(2 0 1)-oriented CuGa2 surface (No. 65) by ML-RPBE -> DFT-RPBE adsorption energy E_ads of C 3.73 eV
C20H34N4O4S2 (No. 2) by ML-HSE06 -> predicted band-gap energy 4.12 eV